The following values are all machine-learning estimates of the named functional's results, rather than calculations or measurements. Some random noise has been added.

ML-r²SCAN predicts the relaxed separation energy per unit area for the Ag (111)/SrO-terminated SrTiO3 (001) (cubic perovskite structure) interface after the addition of O at 7.7 atoms per nm² (remark: not checked against measurements) to be 0.85 J m-2.
The predicted relaxed separation energy per unit area for HfSiO4 (101) (zircon structure) covered first with Cl impurities at 8.0e14 cm⁻² and then with Cu (111) (remark: not checked against measurements), using ML-r²SCAN, is 0.28 J m-2.
The value we adopt for the ML-r2SCAN+rVV10 work of separation (relaxed, with the impurity staying on whichever surface gives the lower energy) of a layer of Mo (110) on a substrate of NbB (010) (CrB structure) with 0.92 ML of Mn sandwiched between them (remark: this method has passed no lab check, and failed one on pairs that react) is about 5.91 J m-2.
For the Cd (0001)/B-terminated ScB2 (11-21) (aluminium diboride structure) interface with S at 13.1 atoms per nm² (remark: this method has passed no lab check, and failed one on pairs that react), the relaxed separation energy per unit area expected from ML-r2SCAN+rVV10 is 0.7 J m-2.
The table lists the ML-r2SCAN+rVV10 relaxed film-substrate work of separation for an interface holding N impurities at 9.1e14 cm⁻² between K (110) and MoC (10-11) (tungsten carbide structure) (remark: this method has passed no lab check, and failed one on pairs that react) as 2.0 J m-2.
The value we adopt for the ML-r²SCAN relaxed work of adhesion of the Ag (111)/Ti2N (101) (anti-rutile structure) boundary decorated with 5.3 H atoms per square nanometre (remark: not checked against measurements) is 1.2 J m-2.
In this work, the relaxed film-substrate work of separation for the Sn (100)-on-HfGeO4 (001) (scheelite structure) interface carrying O at 1.20 monolayer coverage (remark: this method failed a lab check: a work of adhesion's change between two substrates) at the ML-r2SCAN+rVV10 level is 0.8 J m-2.
The ML-r2SCAN+rVV10 result for the work of separation of the Cu (001)/Si2N2O (010) (sinoite structure) boundary decorated with 11.6 B atoms per square nanometre (remark: this method failed its lab check) is 2.35 J m-2.
In the case of Au (111) on TiN (001) (rock salt structure) with H impurities at 3.4e14 cm⁻² where the two meet (remark: this method has passed no lab check, and failed one on pairs that react), the relaxed separation energy per unit area from ML-r2SCAN+rVV10 is 1.4 J m-2.
Result for the RuAl (110)/YF3 (111) (β-YF3 structure) interface with a sheet density of 9.2e14 N atoms per cm² (remark: this method failed a lab check: a work of adhesion's change between two substrates), ML-r2SCAN+rVV10 level, relaxed interfacial work of separation: 0.8 J m-2.
According to ML-r²SCAN, the separation energy per unit area (after relaxation, impurity kept on the side that minimizes the energy) for the Bi (0001)-on-Sc-terminated ScB2 (0001) (aluminium diboride structure) interface carrying N at an areal density of 9.9 nm^-2 (remark: not checked against measurements) equals 0.8 J m-2.
For an overlayer of Pb (001) on LiNbO3 (11-20) (lithium niobate structure) with Cl impurities at 7.3e14 cm⁻² at the buried interface (remark: not checked against measurements), the interfacial work of separation (both surfaces relaxed, impurity retained by the one that binds it more strongly) at the ML-r²SCAN level of theory is 0.4 J m-2.
Turning to a film of Ga (010) on Y2O3 (110) (bixbyite structure) with 8.8 atoms/nm² of C at the interface (remark: this method failed a lab check: a work of adhesion's change between two substrates), the ML-r2SCAN+rVV10 interfacial work of separation (both surfaces relaxed, impurity retained by the one that binds it more strongly) amounts to about 1.17 J m-2.
Turning to a layer of W (110) on a substrate of TiSi-terminated Ti5Si3 (10-11) (Mn5Si3 structure) with 9.0 B atoms per square nanometre sandwiched between them (remark: this method has passed no lab check, and failed one on pairs that react), the ML-r2SCAN+rVV10 interfacial work of separation amounts to 4.8 J m-2.
For the interface between Cu (001) and ZrO2 (-111) (baddeleyite structure) containing P at an areal density of 3.4 nm^-2 (remark: this method failed a lab check: a work of adhesion's change between two substrates), the film-substrate work of separation (including relaxation, with the impurity remaining on the surface where it is more stable) at the ML-r2SCAN+rVV10 level of theory is about 0.6 J m-2.
